Within ML-HSE06 + SOC, the interface of Ge with Si₀.₃₄₃₇₅Ge₀.₆₂₅Sn₀.₀₃₁₂₅, (001) orientation, at the in-plane lattice constant of GaAs₀.₈₁₂₅P₀.₁₈₇₅ (remark: this method failed a lab check) is found to have a conduction band discontinuity ΔEc (positive if higher in Si₀.₃₄₃₇₅Ge₀.₆₂₅Sn₀.₀₃₁₂₅) of -0.09 eV.

Within ML-HSE06 + SOC, the interface of InₓAl₁₋ₓAs (x = 0.6875) with ZnSe₁₋ₓTeₓ (x = 0.875), (110) orientation, at the in-plane lattice constant of InAs₀.₆₈₇₅P₀.₃₁₂₅ (remark: this method failed a lab check) is found to have a conduction band discontinuity ΔEc (positive if higher in ZnSe₀.₁₂₅Te₀.₈₇₅) of 1.05 eV.

the interface of MgS₁₋ₓSeₓ (x = 0.5625) with GaP, (001) orientation, at the in-plane lattice constant of GaAs was studied in ML-HSE06 + SOC (remark: this method failed a lab check), where its conduction band discontinuity ΔEc (positive if higher in GaP) equals -0.40 eV.

Within ML-HSE06 + SOC, the interface of HgₓZn₁₋ₓTe (x = 0.375) with MgSe₁₋ₓTeₓ (x = 0.25), (110) orientation, at the in-plane lattice constant of Zn₀.₇₅Cd₀.₂₅Se (remark: this method failed a lab check) is found to have a conduction band discontinuity ΔEc (positive if higher in MgSe₀.₇₅Te₀.₂₅) of 0.42 eV.

the interface of AlₓGa₁₋ₓAs (x = 0.3125) with Ge₁₋ₓSnₓ (x = 0.125), (001) orientation, at the in-plane lattice constant of GaAs was studied in ML-HSE06 + SOC (remark: this method failed a lab check), where its conduction band discontinuity ΔEc (positive if higher in Ge₀.₈₇₅Sn₀.₁₂₅) equals -0.33 eV.

Within ML-HSE06 + SOC, the interface of InₓAl₁₋ₓAs (x = 0.6875) with InAs₁₋ₓPₓ (x = 0.9375), (110) orientation, at the in-plane lattice constant of Cd₀.₀₆₂₅Mg₀.₉₃₇₅Se (remark: this method failed a lab check) is found to have a conduction band discontinuity ΔEc (positive if higher in InAs₀.₀₆₂₅P₀.₉₃₇₅) of -0.04 eV.

Within ML-HSE06 + SOC, the interface of In₀.₁₂₅Al₀.₈₇₅As₀.₁₂₅Sb₀.₈₇₅ with GaAs₁₋ₓSbₓ (x = 0.875), (001) orientation, at the in-plane lattice constant of InP (remark: this method failed a lab check) is found to have a conduction band discontinuity ΔEc (positive if higher in GaAs₀.₁₂₅Sb₀.₈₇₅) of -0.07 eV.

the interface of InₓGa₁₋ₓP (x = 0.9375) with Si₁₋ₓGeₓ (x = 0.0625), (110) orientation, at the in-plane lattice constant of GaAs was studied in ML-HSE06 + SOC (remark: this method failed a lab check), where its conduction band discontinuity ΔEc (positive if higher in Si₀.₉₃₇₅Ge₀.₀₆₂₅) equals -0.24 eV.

Within ML-HSE06 + SOC, In0.25Al0.75As0.5Sb0.5/GaSb on AlSb(001) (remark: this method failed a lab check) is found to have a conduction band discontinuity ΔEc (positive if higher in GaSb) of -0.25 eV.

Within ML-HSE06 + SOC, AlAs/Al0.375Ga0.625Sb on ZnTe(001) (remark: this method failed a lab check) is found to have a conduction band discontinuity ΔEc (positive if higher in Al₀.₃₇₅Ga₀.₆₂₅Sb) of 0.53 eV.

the interface of AlAs₁₋ₓPₓ (x = 0.3125) with Si₁₋ₓGeₓ (x = 0.96875), (001) orientation, at the in-plane lattice constant of Si was studied in ML-HSE06 + SOC (remark: this method failed a lab check), where its conduction band discontinuity ΔEc (positive if higher in Si₀.₀₃₁₂₅Ge₀.₉₆₈₇₅) equals 0.35 eV.

Within ML-HSE06 + SOC, the interface of GaAs₁₋ₓPₓ (x = 0.375) with AlAs, (001) orientation, at the in-plane lattice constant of GaP (remark: this method failed a lab check) is found to have a conduction band discontinuity ΔEc (positive if higher in AlAs) of -0.55 eV.

Within ML-HSE06 + SOC, the interface of ZnS₁₋ₓTeₓ (x = 0.3125) with InₓGa₁₋ₓP (x = 0.3125), (001) orientation, at the in-plane lattice constant of GaAs (remark: this method failed a lab check) is found to have a conduction band discontinuity ΔEc (positive if higher in In₀.₃₁₂₅Ga₀.₆₈₇₅P) of 0.06 eV.

InAs/Al0.375Ga0.625As0.4375Sb0.5625 on InP(110) was studied in ML-HSE06 + SOC (remark: this method failed a lab check), where its conduction band discontinuity ΔEc (positive if higher in Al₀.₃₇₅Ga₀.₆₂₅As₀.₄₃₇₅Sb₀.₅₆₂₅) equals 0.94 eV.

Within ML-HSE06 + SOC, the interface of InₓGa₁₋ₓAs (x = 0.625) with InₓGa₁₋ₓP (x = 0.125), (001) orientation, at the in-plane lattice constant of In₀.₉₃₇₅Ga₀.₀₆₂₅P (remark: this method failed a lab check) is found to have a conduction band discontinuity ΔEc (positive if higher in In₀.₁₂₅Ga₀.₈₇₅P) of 0.53 eV.

Within ML-HSE06 + SOC, In0.6875Al0.3125As/In0.4375Ga0.5625As on GaSb(001) (remark: this method failed a lab check) is found to have a conduction band discontinuity ΔEc (positive if higher in In₀.₄₃₇₅Ga₀.₅₆₂₅As) of -0.30 eV.

In0.6875Ga0.3125As/In0.0625Al0.625Ga0.3125Sb on InP(001) was studied in ML-HSE06 + SOC (remark: this method failed a lab check), where its conduction band discontinuity ΔEc (positive if higher in In₀.₀₆₂₅Al₀.₆₂₅Ga₀.₃₁₂₅Sb) equals 0.99 eV.

In0.875Al0.125As0.625P0.375/In0.875Al0.125As0.375P0.625 on In0.25Ga0.75As(001) was studied in ML-HSE06 + SOC (remark: this method failed a lab check), where its conduction band discontinuity ΔEc (positive if higher in In₀.₈₇₅Al₀.₁₂₅As₀.₃₇₅P₀.₆₂₅) equals 0.11 eV.

MgS/In0.3125Al0.5625Ga0.125P on GaAs(001) was studied in ML-HSE06 + SOC (remark: this method failed a lab check), where its conduction band discontinuity ΔEc (positive if higher in In₀.₃₁₂₅Al₀.₅₆₂₅Ga₀.₁₂₅P) equals -0.40 eV.

the interface of InₓAl₁₋ₓP (x = 0.875) with InAs₁₋ₓPₓ (x = 0.875), (001) orientation, at the in-plane lattice constant of InAs was studied in ML-HSE06 + SOC (remark: this method failed a lab check), where its conduction band discontinuity ΔEc (positive if higher in InAs₀.₁₂₅P₀.₈₇₅) equals -0.20 eV.

the interface of In₀.₂₅Ga₀.₇₅As₀.₈₁₂₅P₀.₁₈₇₅ with AlAs₁₋ₓSbₓ (x = 0.1875), (110) orientation, at the in-plane lattice constant of GaAs was studied in ML-HSE06 + SOC (remark: this method failed a lab check), where its conduction band discontinuity ΔEc (positive if higher in AlAs₀.₈₁₂₅Sb₀.₁₈₇₅) equals 0.05 eV.

the interface of Ge₁₋ₓSnₓ (x = 0.09375) with GaAs₁₋ₓPₓ (x = 0.5625), (110) orientation, at the in-plane lattice constant of GaP was studied in ML-HSE06 + SOC (remark: this method failed a lab check), where its conduction band discontinuity ΔEc (positive if higher in GaAs₀.₄₃₇₅P₀.₅₆₂₅) equals 0.66 eV.

the interface of Hg₀.₃₇₅Cd₀.₁₂₅Mg₀.₅Te with AlSb, (001) orientation, at the in-plane lattice constant of GaSb was studied in ML-HSE06 + SOC (remark: this method failed a lab check), where its conduction band discontinuity ΔEc (positive if higher in AlSb) equals 0.56 eV.

Al0.6875Ga0.3125As0.4375Sb0.5625/In0.625Al0.3125Ga0.0625As on InP(110) was studied in ML-HSE06 + SOC (remark: this method failed a lab check), where its conduction band discontinuity ΔEc (positive if higher in In₀.₆₂₅Al₀.₃₁₂₅Ga₀.₀₆₂₅As) equals -0.68 eV.